ML estimates for real and hypothetical materials (not simulated directly):

We ran ML-r2SCAN on the crystalline Pt$_3$W/a-Al$_2$O$_3$ interface, with 7 interfacial O atoms per nm² (remark: a learned potential made the glass; this method failed a lab check) and found that its effective gate work function φ$_m$,eff is 6.3 eV.

When Ag(001) on Al2SiO5(001) (andalusite structure) is calculated with ML-r²SCAN+rVV10 (remark: this method failed a lab check), the work of separation W$_{sep}$ is 0.7 J/m².

We ran ML-r2SCAN on amorphous Fe65Co25Si10 (remark: a learned potential made the glass) and found that its formation energy per atom is 0.0 eV/atom.

When Ca$_5$As$_2$ [P$\bar{1}$, No. 2] is calculated with ML-r2SCAN, the predicted E$_{gap}$ is 0.0 eV.

We ran ML-r2SCAN on Zr$_7$Ti$_4$N$_{12}$ [C2/m, No. 12] and found that its modulus of elasticity in shear is 165 GPa.

We ran ML-r2SCAN on Ga$_8$SbCo$_2$ [C2/m, No. 12] and found that its modulus of elasticity in shear is 33 GPa.

We ran an ML model of a learned potential on amorphous silicon magnesium oxynitride (Si$_{0.8}$Mg$_{0.2}$O$_{1.354}$N$_{0.297}$) and found that its density ρ is 2.5 g cm⁻³.

When the 1L-MoSe$_2$–a-Pr$_{0.8}$Be$_{0.2}$O$_{0.85}$N$_{0.37}$ interface is calculated with ML-r²SCAN with hybrid band edges (remark: a learned potential made the glass; this method failed a lab check; 4f levels left out), the conduction-band offset ΔE$_c$ (barrier for electrons) is 2.2 eV.